Estimated by a model fitted to DFT

ML-hybrid DFT (HSE06) run on monoclinic zirconia, vacancy–fluorine defect pair (V_O–F_i) finished: binding energy (positive if they attract) (v_O(+1) + F_i(-1) → v_O–F_i(0)) = 1.1 eV
surrogate hybrid DFT (HSE06) run on carbon (C) [#227], bismuth–phosphorus defect pair (Bi_C–P_C) (remark: shallow levels aren't counted) finished: transition level below conduction band (0/-1) = 0.68 eV
ML-hybrid DFT (HSE06) run on baddeleyite-type hafnium oxide, phosphorus–titanium defect pair (P_Hf–Ti_Hf) finished: binding energy (positive if they attract) (P_Hf(-1) + Ti_Hf(-1) → P_Hf–Ti_Hf(-2)) = 0.1 eV
surrogate hybrid DFT (HSE06) run on 4H-silicon carbide, silicon–lithium defect pair (Si_C–Li_i) (remark: shallow levels aren't counted) finished: transition level above valence band (+1/-1) = 3.02 eV
surrogate hybrid DFT (HSE06) run on hexagonal La2O3 [P-3m1], interstitial F next to interstitial K (remark: shallow levels aren't counted) finished: transition level above valence band (0/-2) = 5.27 eV
surrogate DFT (r2SCAN) run on wurtzite gallium nitride, Lu_i migration, q=+3 finished: migration barrier = 1.48 eV
estimated hybrid DFT (HSE06) run on wurtzite aluminum nitride, arsenic–boron defect pair (As_N–B_Al) finished: binding energy (positive if they attract) (Fermi level at the valence band's top) = 1.94 eV
surrogate hybrid DFT (HSE06) run on sinoite (disilicon dinitride oxide), fluorine–tungsten defect pair (F_O–W_Si) (remark: shallow levels aren't counted) finished: transition level below conduction band (-2/-3) = 0.32 eV
ML-hybrid DFT (HSE06) run on 2H-MoS2 [P63/mmc], In on Mo's site next to interstitial F (remark: shallow levels aren't counted) finished: transition level below conduction band (-2/-3) = 0.53 eV
estimated hybrid DFT (HSE06) run on zinc blende Si0.5Ge0.5 [#216], calcium–oxygen defect pair (Ca_Si–O_Ge), an ordered alloy finished: binding energy (positive if they attract) (Fermi level at the valence band's top) = 2.38 eV
ML-predicted hybrid DFT (HSE06) run on beta-Ga2O3 [C2/m], Cl on O's site next to interstitial C (remark: shallow levels aren't counted) finished: transition level below conduction band (+3/+2) = 2.07 eV
ML-hybrid DFT (HSE06) run on θ-alumina, scandium–yttrium defect pair (Sc_Al–Y_Al) finished: binding energy (positive if they attract) (Sc_Al(0) + Y_Al(0) → Sc_Al–Y_Al(0)) = 0.04 eV
estimated DFT (r2SCAN) run on wurtzite zinc oxide, vacancy-mediated yttrium diffusion on the zinc sublattice, q=-1 finished: migration barrier = 1.28 eV
ML-predicted hybrid DFT (HSE06) run on zinc-blende InP [F-43m], vacancy of P next to interstitial O (remark: shallow levels aren't counted) finished: transition level above valence band (+1/-1) = 1.17 eV
estimated hybrid DFT (HSE06) run on rutile tin dioxide [#136], carbon–iron defect pair (C_O–Fe_Sn) finished: binding energy (positive if they attract) (between neutral defects) = 0.98 eV
surrogate hybrid DFT (HSE06) run on bixbyite In2O3 [Ia-3], F on O's site next to interstitial O (remark: shallow levels aren't counted) finished: transition level above valence band (+1/-1) = 1.63 eV
ML-predicted hybrid DFT (HSE06) run on anatase titanium dioxide [#141], gallium–iodine defect pair (Ga_Ti–I_O) (remark: shallow levels aren't counted) finished: transition level above valence band (+6/+4) = 0.7 eV
ML-estimated DFT (r2SCAN) run on BeO [P63mc], C migration by the interstitial mechanism, wurtzite, charge +4 finished: migration barrier = 2.67 eV
estimated hybrid DFT (HSE06) run on cubic boron nitride, phosphorus–hydrogen defect pair (P_B–H_i) finished: binding energy (positive if they attract) (between neutral defects) = 2.82 eV
estimated hybrid DFT (HSE06) run on α-quartz silica [#154], calcium–sulfur defect pair (Ca_Si–S_O) finished: binding energy (positive if they attract) (Fermi level at the valence band's top) = 5.18 eV
estimated hybrid DFT (HSE06) run on alpha-tin monoxide, indium–yttrium defect pair (In_Sn–Y_Sn) finished: binding energy (positive if they attract) (Fermi level at the conduction band's bottom) = 0.24 eV
surrogate hybrid DFT (HSE06) run on 2H-WSe2 [P63/mmc], La on W's site next to Ti on W's site (remark: shallow levels aren't counted) finished: transition level above valence band (0/-1) = 0.31 eV
estimated hybrid DFT (HSE06) run on silicon-I, copper interstitial paired with a vanadium interstitial finished: binding energy (positive if they attract) (between neutral defects) = 0.93 eV
ML-estimated DFT (r2SCAN) run on rhombohedral lithium tantalate, Zr_i migration, q=+4 finished: migration barrier = 2.54 eV